Estimates, from a fitted model

For each compound: ML-estimated shear modulus [gigapascals]; ML-estimated hardness H [GPa]
Mn1.7Sn2.3 is 39 2.81
Sc9Sn3Ge4C4 is 66 4.39
Sm2Gd4O9 is 61 7.4
Sr(HO)2 is 20 2.54
Te0.99Se0.01 is 16 0.71
CaB2 is 90 15.1
Ti3PdC2 is 90 7.6
MnNi4F12 is 44 4.10
C2/m Mn13Al4Ge2Sb2O28 is 59 7.5
P63/mmc Sb2Zr3 is 50 4.96
Gd2BaAl2O7 is 90 10.3
In0.92Fe0.08P is 31 4.60
Ti2InNi9 is 80 3.99
Ba0.92Ni4Sb7.4Sn4.6 is 43 4.94
OS is 6.5 1.62
CsZr2Se6 is 14 1.73